- Mn2Si(V2O7)2 in C2/c, (021) surface, from the bulk band edges: ML-r2SCAN+U ionization potential (IP) 7.2 eV
- SSe2(010) surface in C2/m, from the bulk band edges: ML-HSE06 hybrid DFT ionization potential (IP) 5.6 eV
- SrV2F12(001) surface in C2, from the bulk band edges: ML-HSE06 hybrid DFT ionization potential (IP) 11.7 eV
- Mg2Sn3Se5S3(210) surface in P2_13, from the bulk band edges: ML-r2SCAN meta-GGA ionization potential (IP) 6.4 eV
- Sc2Se2O7 in P4332, (100) surface, from the bulk band edges: ML-HSE06 hybrid DFT ionization potential (IP) 7.7 eV
- La2S3(010) surface in Fddd, from the bulk band edges: ML-HSE06 hybrid DFT ionization potential (IP) 5.8 eV
- MgGe2O5 in P-1, (110) surface, from the bulk band edges: ML-r2SCAN meta-GGA ionization potential (IP) 7.7 eV
- Li2RuTaO6(010) surface in Pc, from the bulk band edges: ML-HSE06 hybrid DFT ionization potential (IP) 7.7 eV
- ScVO4(11-1) surface in P2/c, from the bulk band edges: ML-HSE06 hybrid DFT ionization potential (IP) 8.5 eV
- SrHfN2(10-12) surface in P6_3, from the bulk band edges: ML-HSE06 hybrid DFT ionization potential (IP) 3.3 eV
- Na4Ba3P4(101) surface in Cc, from the bulk band edges: ML-HSE06 hybrid DFT ionization potential (IP) 2.6 eV
- PbSiF6(221) surface in Fm-3m, from the bulk band edges: ML-HSE06 hybrid DFT ionization potential (IP) 9.7 eV